Rough figures, taken from calculations and perturbed at random

formula  symmetry  case  functional  remark  result
Hf0.5Zr0.5O2 in hafnia's polar orthorhombic form, with Hf and Zr in alternate (001) planes  -  nearest-neighbor pair of substitutional Y on the Hf sublattice and Mg substituting for Hf  approximate HSE06  the host may rearrange around Mg_Hf–Y_Hf(+1); Mg_Hf–Y_Hf can rearrange into a lower defect  transition level above valence band (+1/0) 1.05 eV
monoclinic ZrO2  -  complex of a single O interstitial and Ge at a site normally held by Zr at nearest-neighbour separation  approximate HSE06  -  +1/0 level relative to the VBM 1.47 eV
m-HfO2  -  C in place of one O atom next to S at an O site  approximate HSE06  a level of C_O–S_O may be missing  thermodynamic 0/-2 level above the valence band 3.35 eV
α-quartz SiO2  -  C on O's site next to Ga on Si's site  approximate HSE06  C_O–Ga_Si(-3) may not be converged; C_O–Ga_Si can rearrange into a lower defect  ε(-2/-3) above the valence band maximum 7.08 eV
cassiterite (SnO2)  -  substitutional Ca on the Sn sublattice  approximate HSE06  -  (0/-1) level measured from the valence band maximum 0.25 eV
alpha-Al2O3  R-3c  nearest-neighbor pair of an Y_Al substitution and yttrium on the aluminum site  approximate HSE06  -  location of ε(0/-1) above the valence band edge 8.18 eV
BN  F-43m  B vacancy  approximate HSE06  -  ε(0/-1) above the valence band maximum 2.36 eV